Ir4Mg3O9 [Cm] by ML-r²SCAN → bulk elastic modulus 185 GPa
amorphous As38Se24Te38 by ML-r²SCAN+D3 (remark: a learned potential made the glass) → E_form 0.06 eV/atom